- InRu15N8 (No. 10): ML-r²SCAN estimated energy band gap 0.00 eV
- K2TiO2Te (No. 63): ML-r²SCAN estimated energy band gap 1.91 eV
- Ta4GaB3 (No. 194): ML-GGA-PBEsol estimated energy band gap 0.00 eV
- KMnZrSe3 (No. 63): ML-r2SCAN+rVV10 estimated energy band gap 0.00 eV